Estimated by a model fitted to DFT

formula, theory, remark, work of separation [J/m²]
P63/mmc Ru(10-10)/Pnma GeSe(100) interface, surrogate r2SCAN+rVV10, this method failed a lab check: work of separation, 2.55
Pm-3m TiRu(111)/P-3m1 Sc2C(0001) interface, surrogate r2SCAN+rVV10, -, 3.48
P-3m1 La2O2S(01-11)/P4/nmm AgLaOS(001) interface, surrogate r2SCAN+rVV10, -, 1.07
P63/mmc Ti(0001)/R-3 Y6WO12(10-11) interface, surrogate r2SCAN+rVV10, this method failed a lab check: work of separation, 3.46
Fm-3m Ac(111)/P-3m1 BaMg2As2(0001) interface, surrogate r2SCAN+rVV10, this method failed a lab check: work of separation, 1.15
Pm-3n V3Si(110)/R-3m Sr3V2O8(01-12) interface, surrogate r2SCAN+rVV10, this method failed a lab check: work of separation, 1.81
I-42d CuInS2(101)/P-3m1 MgCl2(0001) interface, surrogate r2SCAN+rVV10, -, 0.18
F-43m ZnS(111)A/P-3m1 Pr2O3(0001) interface, surrogate r2SCAN+rVV10, -, 1.25
Pm-3m PdCu3(111) on P-3m1 La2O3(0001), surrogate r2SCAN+rVV10, this method failed a lab check: work of separation, 0.96
F-43m ScAuSn(100)/P21/c TaON(11-1) interface, surrogate r2SCAN+rVV10, -, 1.46
P63/mmc MoTe2(0001)/Pmn21 Cu2ZnSiS4(010) interface, surrogate r2SCAN+rVV10, -, 0.37
I4/m Nb5Te4(100) on I41/a SrMoO4(112), surrogate r2SCAN+rVV10, this method failed a lab check: work of separation, 0.38